# Properties predicted by machine learning for known or invented materials (not first-principles results)

AuAl$_2$(111) contact to ML PdSe$_2$ by ML-r2SCAN+rVV10 -> unrelaxed separation energy per unit area 2.08 J/m^2
W(100) contact to ML antimonene by ML-r2SCAN+rVV10 -> unrelaxed separation energy per unit area 4.59 J/m^2